Values estimated by a neural network for real and hypothetical materials

| Crystal | Space group | Case | Theory | E_ads(H) from RPBE [eV] |
|---|---|---|---|---|
| CdTiAs2 | I-42d, No. 122 | (110)-oriented surface | ML-RPBE | 0.21 |